Rough figures, taken from calculations and perturbed at random

{"compound": "m-HfO2", "system": "lutetium–lutetium defect pair (LuHf–LuHf)", "method": "approximate HSE06", "remark": "the host may rearrange around Lu_Hf–Lu_Hf(+1); a lower state of Lu_Hf–Lu_Hf(+1) may be missing", "pair binding energy for Lu_Hf^0 + Lu_Hf^+1 -> (Lu_Hf-Lu_Hf)^+1 (energy cost of separating the pair) [eV]": 1.14}
{"compound": "bixbyite In2O3", "system": "hafnium–magnesium defect pair (HfIn–MgIn)", "method": "approximate HSE06", "pair binding energy for Hf_In^+1 + Mg_In^-1 -> (Hf_In-Mg_In)^0 (energy cost of separating the pair) [eV]": 0.25}
{"compound": "baddeleyite (ZrO2)", "system": "lanthanum–fluorine defect pair (La_Zr–F_i)", "method": "approximate HSE06", "remark": "F_i can rearrange into a lower defect", "pair binding energy for E_F at midgap (energy cost of separating the pair) [eV]": 0.38}
{"compound": "zinc-blende SiGe", "space_group": "F-43m", "system": "B on Si's site next to a vacancy of Si, an ordered alloy", "method": "approximate HSE06", "remark": "B_Si–v_Si can rearrange into a lower defect", "trap level E_t − E_v (-1/-2) [eV]": 0.79}
{"compound": "3C-SiC", "system": "chlorine interstitial migration, charge state -1", "method": "approximate HSE06", "remark": "At the lowest form or the saddle a carrier is only weakly bound, and spreads over much of the supercell", "ΔE_m for 3D migration [eV]": 2.09}
{"compound": "β-Ga2O3", "space_group": "C2/m", "system": "calcium–vacancy defect pair (CaGa–VGa)", "method": "approximate HSE06", "remark": "Ca_Ga–v_Ga(+3) can rearrange into a lower defect; the host may rearrange around Ca_Ga–v_Ga(+3); Ca_Ga–v_Ga can rearrange into a lower defect; v_Ga(+2) can rearrange into a lower defect; the host may rearrange around v_Ga(+2); v_Ga can rearrange into a lower defect", "pair binding energy for Ca_Ga^+1 + V_Ga^+2 -> (Ca_Ga-V_Ga)^+3 (energy cost of separating the pair) [eV]": 1.31}
{"compound": "rhombohedral AlLaO3", "space_group": "R-3c", "system": "strontium atom occupying a lanthanum lattice site (SrLa)", "method": "approximate HSE06", "trap level E_t − E_v (0/-1) [eV]": 0.51}
{"compound": "BN", "space_group": "P63/mmc", "system": "Al migration by the interstitial mechanism, hexagonal, charge +1", "method": "approximate r2SCAN", "migration barrier in the (0 0 1) plane [eV]": 0.02}